A fitted model's guesses for possibly hypothetical materials (not calculations)

Compound	Symmetry	System	Theory	Remark	Result
Y6Te2Se6S	Cmce	calculated at 300 K	ML-r2SCAN+rVV10	-	phonon thermal conductivity of the isotopically pure crystal 1.6 W/mK
SmY2Mg2Fe4	R3c	-	ML-r2SCAN meta-GGA	-	formation enthalpy 0.1 eV atom⁻¹
BeGeAs2(100) slab	Pna21	-	ML-r2SCAN meta-GGA	-	E_vac − E_VBM 5.2 eV
bilayer Zn3In2S6	-	-	ML-r2SCAN+rVV10	this method failed a lab check	reversible work of separation per unit interface area 0.50 J m-2
CeTi2N4(023) slab	Cmcm	-	ML-r2SCAN+rVV10	-	surface energy 1.7 J m-2
Na2UCr6Cd3Ru3S21	Cm	-	ML-r2SCAN+rVV10	-	electron band mass 7 m_0
BL InSeI	-	-	ML-r2SCAN+rVV10	this method failed a lab check	reversible work of separation per unit interface area 0.20 J m-2
α-La2WO6	-	F_{O} center	ML-r2SCAN with HSE06 band edges	further charges may be stable	trap level Et − Ev (+/0) 3.6 eV
Fr2PdF4	I4/mmm	-	ML-r2SCAN+U	-	formation enthalpy -2.4 eV atom⁻¹
ordered Hf0.5Ti0.5Se0.8S1.2	I41/amd	V_{S}^{×} center, under sulfur-rich conditions	ML-r2SCAN meta-GGA	-	E_f 2.7 eV
GaN(000-1) with a TaMoN overlayer	-	-	ML-r2SCAN with HSE06 band edges	this method failed a lab check	Schottky barrier height for electrons 1.0 eV
Ca3Cu6Sn5	Immm	-	ML-r2SCAN meta-GGA	without LO-TO splitting	ω_max(Γ) 219 1/cm
sodium yttrium sulfide (NaYS2)	R-3m	(10-11) surface plane, from the bulk band edges	ML-r2SCAN meta-GGA	-	E_vac − E_VBM 5.4 eV
Be2ZnF6	Fm-3m	V_{F} center	ML-DD-RSH-CAM	further charges may be stable	trap level Et − Ev (0/-) 9.3 eV
amorphous Si0.8Al0.2O0.76N0.76/Ge stack	-	-	ML-r2SCAN with hybrid band edges	a learned potential made the glass; this method failed a lab check	electron barrier height 3.3 eV
amorphous Ti47Si42Ta11 oxide	-	-	an ML model of a learned potential	-	ρ 3.5 g cm⁻³